Estimated by a model fitted to DFT

ML-predicted r2SCAN+rVV10 gives Fm-3m Pt(110) on I4_1md NbAs(001) an interface separation energy of 5.3 J/m2.
ML-predicted r2SCAN+rVV10 predicts that Pnma PdSi(011) on I4/mmm ZrH2(101) has an interface separation energy of 2.4 J/m2.